# Approximate values from a learned model for possibly hypothetical materials (not calculations)

- PbZrO3/Sr0.5Ca0.5Hf0.25Sn0.75O3 on PbHf0.25Sn0.75O3(001): an ML model of a dielectric-dependent hybrid with spin–orbit coupling (remark: this method failed a lab check) valence-band edge of the first layer above that of the second layer 1.43 eV
- SrZr0.5Sn0.5O3–SrSnO3 heterointerface, strained to La0.5Bi0.5Al0.5Sc0.5O3 (001): an ML model of a dielectric-dependent hybrid with spin–orbit coupling (remark: this method failed a lab check) valence-band edge of the first layer above that of the second layer 0.11 eV
- Ba0.5Sr0.5HfO3–La0.5Bi0.5In0.5Y0.5O3 heterointerface, strained to LaScO3 (001): an ML model of a dielectric-dependent hybrid with spin–orbit coupling (remark: this method failed a lab check) valence-band edge of the first layer above that of the second layer -1.23 eV
- K0.5Na0.5Ta0.5Sb0.5O3/Ba0.5Sr0.5ZrO3 on PbZrO3(001): an ML model of a dielectric-dependent hybrid with spin–orbit coupling (remark: this method failed a lab check) valence-band edge of the first layer above that of the second layer 0.12 eV
- BaTiO3–KTa0.5Nb0.5O3 heterointerface, strained to GdScO3 (001): an ML model of a dielectric-dependent hybrid with spin–orbit coupling (remark: this method failed a lab check) valence-band edge of the first layer above that of the second layer 0.33 eV
- β-(Al0.25Ga0.75)2O3–β-Al1.25In0.25Ga0.5O3 heterointerface, strained to β-Al0.25Ga1.75O3 (010): an ML model of a dielectric-dependent hybrid with spin–orbit coupling (remark: this method failed a lab check) valence-band edge of the first layer above that of the second layer 0.21 eV
- BaZrO3–LaSc0.5In0.5O3 heterointerface, strained to PbZr0.25Sn0.75O3 (001): an ML model of a dielectric-dependent hybrid with spin–orbit coupling (remark: this method failed a lab check) valence-band edge of the first layer above that of the second layer -0.38 eV
- PbZrO3–LaScO3 heterointerface, strained to BaTiO3 (001): an ML model of a dielectric-dependent hybrid with spin–orbit coupling (remark: this method failed a lab check) valence-band edge of the first layer above that of the second layer 0.79 eV
- β-(Al0.25Ga0.75)2O3–β-Al0.25In0.25Ga1.5O3 heterointerface, strained to β-AlGaO3 (−201): an ML model of a dielectric-dependent hybrid with spin–orbit coupling (remark: this method failed a lab check) valence-band edge of the first layer above that of the second layer -0.21 eV
- β-Al1.25In0.5Ga0.25O3–β-(Al0.75Ga0.25)2O3 heterointerface, strained to β-Al1.25Ga0.75O3 (010): an ML model of a dielectric-dependent hybrid with spin–orbit coupling (remark: this method failed a lab check) valence-band edge of the first layer above that of the second layer 0.08 eV
- β-AlGaO3–β-Al0.5In0.25Ga1.25O3 heterointerface, strained to β-Al1.25In0.5Ga0.25O3 (−201): an ML model of a dielectric-dependent hybrid with spin–orbit coupling (remark: this method failed a lab check) valence-band edge of the first layer above that of the second layer -0.31 eV
- β-(In0.125Ga0.875)2O3–β-Al1.25In0.25Ga0.5O3 heterointerface, strained to β-Ga2O3 (−201): an ML model of a dielectric-dependent hybrid with spin–orbit coupling (remark: this method failed a lab check) valence-band edge of the first layer above that of the second layer 0.28 eV